These calculated values have been blurred a little, so none is exact

Compound & Space group & System & Functional & Remark & Result \\
\hline
monoclinic HfO$_2$ & - & Si substituting for Hf complexed with a F interstitial & approximate HSE06 & the host may rearrange around Si_Hf–F_i(0); Si_Hf–F_i can rearrange into a lower defect & transition level above valence band (0/-1) 1.25 eV \\
4H-SiC & - & B substituting for C complexed with P substituting for Si & approximate HSE06 & - & transition level above valence band (+1/0) -0.03 eV \\
HfZrO4 & Pc & La on Zr's site next to N on O's site, an ordered alloy & approximate HSE06 & - & transition level above valence band (+1/0) 2.19 eV \\
monoclinic ZrO2 & P21/c & Cl on O's site next to N on O's site & approximate HSE06 & Cl_O–N_O(+5) may not be converged & transition level above valence band (+5/+3) 1.29 eV \\
beta-Ga$_2$O$_3$ & C2/m & Cl substituting for O complexed with Li substituting for Ga & approximate HSE06 & - & transition level above valence band (0/-1) 0.73 eV \\